Estimates, from a fitted model

# ML-estimated band gap [eV]; ML-estimated Young's modulus [gigapascals]; ML-estimated Debye temperature [kelvins]; ML-estimated relative permittivity; ML-estimated melting point [K]
Sr5CeNbGeO7 1.85, 133, 354, 18, 2003
CsNdCdSe3 2.49, 35.7, 163, 12, 1390
Sr2FeS3Cl 1.43, 56, 273, 12, 1391
H0.06Cs3.94CuBi2Br12 (#12) 1.68, 17.4, 116, 10, 773
Zn3SeS2 (#186) 3.20, 85, 313, 9, 1792
TaHgTe3 0.29, 45.6, 143, 31, 1069
Cs3Sb1.6Bi0.4Cl9 2.84, 18.8, 150, 12, 889
SnTe0.87S0.01O0.09I0.03 0.36, 48.8, 181, 100, 878
SrHgGeS4 3.01, 49.9, 221, 13, 1172
Mn1.88Co0.12BO4 1.91, 138, 517, 11, 1511
MnSb2S6 1.25, 44.8, 227, 30, 845
Cs2In6Sn3Se14 1.84, 33.0, 159, 16, 1044
CdSnN2 (#122) 0.75, 134, 357, 13, 1436
In2Ag2GeMo2S10 1.68, 58, 240, 12, 1144
Ba2AlSe4 2.55, 43.1, 192, 12, 1475
Au0.07Cl9Cs3Sb1.93 2.66, 17.8, 147, 11, 834
Al0.13Ga0.87As 1.57, 109, 342, 13, 1407
LiTaS3 (#221) 1.22, 82, 291, 53, 1300
BaCe0.3Gd0.7O3 3.70, 132, 350, 23, 2149
Ag6FPS5 2.02, 31.6, 167, 13, 936
Zn2.7Cd0.3P2 1.24, 89, 318, 18, 1303
Fe2V2O7 0.94, 153, 494, 22, 1630
RbIn9Sn2S16 2.01, 51, 226, 22, 1153
Nd2O2.85S0.15 4.55, 143, 374, 19, 2327
RbB3V2S10 1.52, 33.1, 249, 9, 970
Fe3Ca4FO8 (#123) 2.30, 149, 490, 20, 1817
Cd3As0.05P1.95 0.57, 63, 223, 20, 1092
Sr3Gd2(PSe4)4 2.14, 38.4, 196, 12, 1145
Cs3Ta2SbSe11 1.48, 22.1, 135, 11, 976
Ba0.3Sr0.7F2 10.44, 79, 337, 7.1, 1592
Zn0.919In0.0098Al0.0392Se 2.65, 73, 271, 9, 1658
K2Tb2As2Se9 1.64, 30.8, 179, 14, 990